Surrogate-model predictions

With ML-predicted r2SCAN+rVV10, we obtain for a ZrTe(11-20)/Al(110) stack a work of separation of 1.3 J/m². With ML-predicted r2SCAN+rVV10, we obtain for a Na(110)/B6As(10-11) stack (remark: this method failed a lab check: work of separation) a work of separation of 1.7 J/m². Calculations on a CoB(110)/Y3Ge4(001) stack with ML-predicted r2SCAN+rVV10 yield a work of separation of 3.1 J/m². With ML-predicted r2SCAN+rVV10, we obtain for a Sb2S3(100)/rhombohedral LaAlO3(10-14) stack a work of separation of 0.5 J/m². With ML-predicted r2SCAN+rVV10, we obtain for Pm-3m ZrRu(100) on I4/mmm TaNi2(112) a work of separation of 6 J/m². With ML-predicted r2SCAN+rVV10, we obtain for a Nb2AlC(0001)/NdMg2(111) stack a work of separation of 3.1 J/m². Calculations on a Rh2P(110)/Pd3B(010) stack with ML-predicted r2SCAN+rVV10 yield a work of separation of 2.6 J/m². With ML-predicted r2SCAN+rVV10, we obtain for a CoGa(110)/YSF(10-10) stack (remark: this method failed a lab check: work of separation) a work of separation of 0.7 J/m². With ML-predicted r2SCAN+rVV10, we obtain for a K(110)/tetragonal PbTiO3(100) stack (remark: this method failed a lab check: work of separation) a work of separation of 0.9 J/m². With ML-predicted r2SCAN+rVV10, we obtain for a LiCl(100)/Cu3VS4(100) stack a work of separation of 0.5 J/m². With ML-predicted r2SCAN+rVV10, we obtain for the interface between CuZn(110) and TiC(001) (remark: this method has passed no lab check, and failed one on pairs that react) a work of separation of 2.3 J/m². With ML-predicted r2SCAN+rVV10, we obtain for a Ta(100)/MnPd(101) stack a work of separation of 4 J/m².